Learned estimates of DFT results for materials that may not exist.

We ran ML-r2SCAN on IrPdBaO$_{6}$ (P312) and found that its r2SCAN band gap without spin-orbit coupling is 0.8 eV. We ran ML-r2SCAN on Ge7H12AgBrY2O7Se (P-1) and found that its r2SCAN band gap without spin-orbit coupling is 3.1 eV. We ran ML-r2SCAN on K$_{4}$Cs$_{2}$Se$_{3}$S$_{2}$O$_{4}$ (P$\bar{1}$) and found that its r2SCAN band gap without spin-orbit coupling is 2.0 eV. When AlTaFe$_{2}$ (I4/mmm) is calculated with ML-r2SCAN, the r2SCAN band gap without spin-orbit coupling is 0.5 eV. When NaGeB3 (Pa-3) is calculated with ML-r2SCAN, the r2SCAN band gap without spin-orbit coupling is 2.2 eV. When PtSnRb$_{2}$I$_{2}$F$_{6}$ (P2$_{1}$2$_{1}$2$_{1}$) is calculated with ML-r2SCAN, the r2SCAN band gap without spin-orbit coupling is 2.2 eV. When Nb$_{2}$MgS$_{4}$ (Pnnm) is calculated with ML-r2SCAN, the r2SCAN band gap without spin-orbit coupling is 0.7 eV. We ran ML-r2SCAN on BiK$_{3}$F$_{6}$ (R$\bar{3}$m) and found that its r2SCAN band gap without spin-orbit coupling is 5.3 eV. We ran ML-r2SCAN on RhVGe (F$\bar{4}$3m) and found that its r2SCAN band gap without spin-orbit coupling is 0.6 eV. When C2H2BClF3N (P-1) is calculated with ML-r2SCAN, the r2SCAN band gap without spin-orbit coupling is 5.2 eV. We ran ML-r2SCAN on Ba$_{6}$TeO$_{6}$ (R$\bar{3}$) and found that its r2SCAN band gap without spin-orbit coupling is 1.8 eV. When Li2GaInS4 (I-4) is calculated with ML-r2SCAN, the r2SCAN band gap without spin-orbit coupling is 3.1 eV. When AlGa$_{7}$Bi$_{24}$O$_{48}$ (Cm) is calculated with ML-r2SCAN, the r2SCAN band gap without spin-orbit coupling is 2.7 eV. When CuAg$_{2}$FrO$_{2}$ (C2/m) is calculated with ML-r2SCAN, the r2SCAN band gap without spin-orbit coupling is 1.4 eV. When Cu6SbAsCl6 (Aem2) is calculated with ML-r2SCAN, the r2SCAN band gap without spin-orbit coupling is 1.0 eV. When NaAgSiF6 (P21/c) is calculated with ML-r2SCAN, the r2SCAN band gap without spin-orbit coupling is 3.6 eV.